Estimated by a model fitted to DFT

Task: estimate the ML-predicted r2SCAN+rVV10 result for P63/mmc Zr(0001) on P63/mmc Pt2B(0001).
Answer: work of separation W_sep 4.9 J m-2

Task: estimate the ML-predicted r2SCAN+rVV10 result for tetragonal NbPd3 (101) deposited on trigonal CaO2H2 (0001) (remark: this method failed a lab check: work of separation).
Answer: work of separation W_sep 1.2 J m-2